Estimated by a model fitted to DFT

Within ML-estimated HSE06, a pair made of an interstitial Be atom and an O atom occupying a C lattice site (Be_i–O_C) in 4H-carborundum is found to have a binding energy Eb (O_C• + Be_i× → (O_C-Be_i)•, positive means attraction) of 1.21 eV.

The W–vacancy pair moving on the Ga sublattice in gallium monophosphide (neutral) was studied in ML-estimated r2SCAN, where its migration barrier equals 2.48 eV.

Within surrogate HSE06, a pair made of a Ta atom occupying a Hf lattice site and an In atom occupying a Hf lattice site (TaHf–InHf) in hafnium zirconate (Pc) (long-range-ordered alloy) is found to have a binding energy Eb (In_Hf× + Ta_Hf• → (In_Hf-Ta_Hf)•, positive means attraction) of 0.1 eV.

Mo hopping between interstitial positions in zinc monoxide (+1 charge state) was studied in ML-predicted r2SCAN, where its migration barrier equals 0.87 eV.

A pair made of a Ti atom occupying an Al lattice site and a Te atom occupying an O lattice site (TiAl–TeO) in α-aluminum(III) oxide was studied in ML-estimated HSE06, where its binding energy Eb (Te_O• + Ti_Al• → (Te_O-Ti_Al)••, positive means attraction) equals 0.16 eV.

A pair made of a S atom occupying an O lattice site and a Li atom occupying an Y lattice site (SO–LiY) in bixbyite yttrium sesquioxide was studied in ML-predicted HSE06 (remark: shallow levels aren't counted), where its charge-state transition level (2-/0) referenced to the VBM equals 2.6 eV.

Co hopping between interstitial positions in boron nitride (P63/mmc) (hexagonal, +3 charge state) was studied in ML-estimated r2SCAN, where its migration barrier equals 0.69 eV.

A pair made of an In vacancy and a La atom occupying an In lattice site (VIn–LaIn) in indium monophosphide was studied in surrogate HSE06 (remark: shallow levels aren't counted), where its charge-state transition level (3-/2-) referenced to the VBM equals 1.03 eV.

A pair made of a Li atom occupying a Ga lattice site and an As atom occupying a Ga lattice site (LiGa–AsGa) in beta-gallium sesquioxide (C2/m) was studied in estimated HSE06 (remark: shallow levels aren't counted), where its charge-state transition level (0/+) under the CBM equals 3.23 eV.

A pair made of an interstitial Cl atom and a Mn atom occupying a Ga lattice site (Cl_i–Mn_Ga) in gallium mononitride was studied in estimated HSE06 (remark: shallow levels aren't counted), where its charge-state transition level (-/0) referenced to the VBM equals 2.7 eV.

Hf migration by the interstitial mechanism in Si (Fd-3m) (diamond-cubic, charge +2) was studied in surrogate r2SCAN, where its migration barrier equals 1.97 eV.

Within estimated HSE06, a pair made of a Ta atom occupying a Si lattice site and a Li atom occupying a Si lattice site (TaSi–LiSi) in zirconium(IV) silicate (I41/amd) is found to have a binding energy Eb (EF at midgap, positive means attraction) of 1.16 eV.

Li on Mg's site next to Nb on Mg's site in MgO (Fm-3m) was studied in ML-HSE06, where its binding energy Eb (Li_Mg′ + Nb_Mg• → (Li_Mg-Nb_Mg)×, positive means attraction) equals 0.55 eV.

A pair made of an interstitial F atom and a Sb atom occupying a Si lattice site (F_i–Sb_Si) in α-quartz silicon(IV) oxide (P3221) was studied in ML-HSE06, where its binding energy Eb (Sb_Si′ + F_i′ → (Sb_Si-F_i)′′, positive means attraction) equals -0.18 eV.

Ge hopping between interstitial positions in aluminium arsenide (+4 charge state) was studied in ML-HSE06, where its migration barrier equals 2.08 eV.

Within estimated r2SCAN, As hopping between interstitial positions in yttrium oxide fluoride (R-3m) (rhombohedral, -1 charge state) is found to have a migration barrier of 1.12 eV.

Within ML-predicted HSE06, a pair made of a Zr atom occupying a Ge lattice site and a N atom occupying an O lattice site (ZrGe–NO) in rutile germanium(IV) oxide is found to have a binding energy Eb (EF at the CBM, positive means attraction) of -0.22 eV.

Within estimated HSE06, a pair made of an I atom occupying an O lattice site and a Hf atom occupying a Sn lattice site (IO–HfSn) in tetragonal tin(II) oxide is found to have a binding energy Eb (EF at the VBM, positive means attraction) of 0.12 eV.

The Cu–vacancy pair moving on the Hf sublattice in hafnium(IV) oxide (Pca21) (polar orthorhombic, -6 charge state) was studied in surrogate HSE06, where its migration barrier equals 2.37 eV.

Within ML-estimated HSE06, a pair made of a Si atom occupying a N lattice site and a B atom occupying an Al lattice site (SiN–BAl) in aluminium nitride (remark: shallow levels aren't counted) is found to have a charge-state transition level (2+/3+) referenced to the VBM of 1.47 eV.

Within ML-HSE06, O on Ti's site next to Y on Ti's site in tetragonal SrTiO3 (I4/mcm) is found to have a binding energy Eb (O_Ti• + Y_Ti′ → (O_Ti-Y_Ti)×, positive means attraction) of 0.3 eV.

A pair made of an interstitial Cu atom and an Y atom occupying a Ti lattice site (Cu_i–Y_Ti) in anatase titanium(IV) oxide (I41/amd) was studied in ML-HSE06, where its binding energy Eb (Y_Ti′ + Cu_i• → (Y_Ti-Cu_i)×, positive means attraction) equals 0.11 eV.

Within estimated HSE06, a pair made of an interstitial Fe atom and a substitutional Si dopant (Fe_i–Si_C) in carbon (Fd-3m) is found to have a binding energy Eb (Si_C× + Fe_i• → (Si_C-Fe_i)•, positive means attraction) of 0.13 eV.

Ga hopping between interstitial positions in zirconium(IV) oxide (P21/c) (monoclinic, -1 charge state) was studied in surrogate r2SCAN, where its migration barrier equals 2.14 eV.

Si on O's site next to interstitial F in wurtzite BeO (P63mc) was studied in ML-predicted HSE06, where its binding energy Eb (Si_O• + F_i′ → (Si_O-F_i)×, positive means attraction) equals 3.28 eV.

Within ML-estimated HSE06, a pair made of a substitutional Ti dopant and a substitutional C dopant (TiGe–CGe) in germanium is found to have a binding energy Eb (EF at the VBM, positive means attraction) of 0.35 eV.

Within ML-predicted r2SCAN, the Sn–vacancy pair moving on the Si sublattice in cobalt disilicide (Fm-3m) (fluorite-type) is found to have a migration barrier of 2.17 eV.

Within estimated HSE06, a pair made of an interstitial N atom and a Zn atom occupying a Ga lattice site (N_i–Zn_Ga) in gallium monoarsenide (remark: shallow levels aren't counted) is found to have a charge-state transition level (-/0) referenced to the VBM of 0.75 eV.

A pair made of an O vacancy and a Ga atom occupying a La lattice site (VO–GaLa) in rhombohedral lanthanum aluminium oxide was studied in ML-HSE06 (remark: shallow levels aren't counted), where its charge-state transition level (0/2+) referenced to the VBM equals 3.67 eV.

Within surrogate HSE06, a pair made of a Hf atom occupying an In lattice site and a Be atom occupying an In lattice site (HfIn–BeIn) in cubic diindium trioxide is found to have a binding energy Eb (Be_In× + Hf_In• → (Be_In-Hf_In)•, positive means attraction) of 0.2 eV.

Within ML-HSE06, a pair made of a Sn atom occupying a Si lattice site and a C atom occupying a N lattice site (SnSi–CN) in β-trisilicon tetranitride is found to have a binding energy Eb (neutral pair from neutral constituents, positive means attraction) of 0.16 eV.

Within ML-estimated HSE06, C on Ca's site next to a vacancy of Ca in CaF2 (Fm-3m) (remark: shallow levels aren't counted) is found to have a charge-state transition level (+/2+) referenced to the VBM of 0.99 eV.